# Properties predicted by machine learning for possibly hypothetical materials (not simulated directly)

At the ML-r2SCAN with HSE06 band edges level, interstitial O in Y2MoO6 (P212121) (remark: further charges may be stable) shows a (+/0) defect level above the top of the valence band of 1.6 eV.
At the ML-RPBE level, a (001) slab of FeNi4Zn3 (No. 123) shows an E_ads(O) from RPBE of 0.1 eV.